Estimates, from a fitted model

Columns: ML-estimated formation energy [eV/atom]; ML-estimated volume modulus [GPa]; ML-estimated thermal conductivity κ [W/(cm K)]; ML-estimated modulus of elasticity [GPa]; ML-estimated Debye temperature [kelvin]
LiSrN | -0.60 60 0.0342 76 372
KNa | 0.00 4.56 0.67 3.63 119
MgCl2O6 | -0.68 21.3 0.0250 35.8 315
GeNa8Se6 | -1.12 25.2 0.0108 30.9 224
Sr2HoB2ClO6 (P21/m) | -3.24 81 0.0226 95 382
NaIO1.94Ag0.06F2 | -1.47 25.4 0.0080 33.3 230
Cu3Ge3O15Sm4 | -2.52 137 0.0342 156 431
Fe4Bi | 0.13 103 0.131 121 261